Rough figures, taken from calculations and perturbed at random

monoclinic HfO2, Nb_Hf-V_O pair
functional: approximate HSE06
energy lowering upon pairing, Nb_Hf(-1) + v_O(-1) → Nb_Hf–v_O(-2): 0.44 eV

wurtzite GaN, Fe substituting for Ga next to a missing Ga atom
functional: approximate HSE06
energy released by the reaction Fe_Ga(0) + v_Ga(-2) → Fe_Ga–v_Ga(-2): 0.33 eV

4H-SiC (space group P63mc), substitutional B on the C sublattice next to a C vacancy
functional: approximate HSE06
fixed-charge binding energy (q = +1): 1.14 eV